Estimates for ideal, clean interfaces

{"compound": "ErSb (100) covered by Co2MnSi (110)", "method": "ML-predicted r²SCAN+rVV10", "work of separation [J/m^2]": 2.15}
{"compound": "MoSi2 (101) covered by MoC (10-10)", "method": "ML-predicted r²SCAN+rVV10", "work of separation [J/m^2]": 3.96}
{"compound": "ScPt (110) covered by Pd4S (100)", "method": "ML-predicted r²SCAN+rVV10", "work of separation [J/m^2]": 3.47}
{"compound": "Fm-3m LaS(100) on P6/mmm MgB2(10-10)", "method": "ML-predicted r²SCAN+rVV10", "work of separation [J/m^2]": 2.1}
{"compound": "P2/c ScNbO4(010) on P42/mnm MnF2(100)", "method": "ML-predicted r²SCAN+rVV10", "work of separation [J/m^2]": 0.9}
{"compound": "Pm-3m LaZn(100) on Fm-3m ZrB12(111)", "method": "ML-predicted r²SCAN+rVV10", "work of separation [J/m^2]": 4.18}
{"compound": "Cmcm CaAg(001) on Pm-3m CsCl(110)", "method": "ML-predicted r²SCAN+rVV10", "remark": "this method failed a lab check: work of separation", "work of separation [J/m^2]": 0.61}
{"compound": "Pt2Ge (10-11) covered by Ni (111)", "method": "ML-predicted r²SCAN+rVV10", "work of separation [J/m^2]": 3.43}
{"compound": "SrTe (100) covered by Mo3Si (100)", "method": "ML-predicted r²SCAN+rVV10", "remark": "this method failed a lab check: work of separation", "work of separation [J/m^2]": 1.4}
{"compound": "R-3m PdCoO2(0001) on P-3m1 TiS2(0001)", "method": "ML-predicted r²SCAN+rVV10", "remark": "this method failed a lab check: work of separation", "work of separation [J/m^2]": 2.75}
{"compound": "Zr2N2S (0001) covered by Cs2O (0001)", "method": "ML-predicted r²SCAN+rVV10", "work of separation [J/m^2]": 0.48}
{"compound": "P4/mbm Mo3B2(110) on P6322 Ni3N(10-11)", "method": "ML-predicted r²SCAN+rVV10", "work of separation [J/m^2]": 5.43}
{"compound": "ZnSnF6 (01-12) covered by Pd3S (110)", "method": "ML-predicted r²SCAN+rVV10", "remark": "this method failed a lab check: work of separation", "work of separation [J/m^2]": 0.48}
{"compound": "Ir (111)/anatase-type TiO2 (001) stack", "method": "ML-predicted r²SCAN+rVV10", "remark": "this method failed a lab check: a work of adhesion's change between two substrates", "work of separation [J/m^2]": 1.34}
{"compound": "BP (110) covered by Pt5Se4 (001)", "method": "ML-predicted r²SCAN+rVV10", "remark": "this method failed a lab check: work of separation", "work of separation [J/m^2]": 1.76}
{"compound": "Ag (110) covered by TaN (10-10) [P-6m2]", "method": "ML-predicted r²SCAN+rVV10", "work of separation [J/m^2]": 1.53}
{"compound": "R-3c Ni3C(10-14) on P-421m BaS3(001)", "method": "ML-predicted r²SCAN+rVV10", "remark": "this method failed a lab check: work of separation", "work of separation [J/m^2]": 2.27}
{"compound": "Fm-3m ErAs(100) on Fd-3m LiGa(100)", "method": "ML-predicted r²SCAN+rVV10", "work of separation [J/m^2]": 1.09}
{"compound": "I4/mmm Ba2HfS4(001) on Fm-3m BaTe(100)", "method": "ML-predicted r²SCAN+rVV10", "work of separation [J/m^2]": 0.89}
{"compound": "SiC (110) [F-43m] covered by Ta2C (01-11)", "method": "ML-predicted r²SCAN+rVV10", "remark": "this method failed a lab check: work of separation", "work of separation [J/m^2]": 3.37}
{"compound": "Ir(111) on TiSi-ended Ti5Si3(10−11) (Mn5Si3 structure)", "method": "ML-predicted r²SCAN+rVV10", "remark": "this method has passed no lab check, and failed one on pairs that react", "work of separation [J/m^2]": 5.17}
{"compound": "FePd (101) covered by Sc3InN (100)", "method": "ML-predicted r²SCAN+rVV10", "work of separation [J/m^2]": 3.15}
{"compound": "Fm-3m Th(111) on F-43m BAs(110)", "method": "ML-predicted r²SCAN+rVV10", "remark": "this method failed a lab check: work of separation", "work of separation [J/m^2]": 2.83}
{"compound": "MoB (001) covered by NbP (001)", "method": "ML-predicted r²SCAN+rVV10", "work of separation [J/m^2]": 4.64}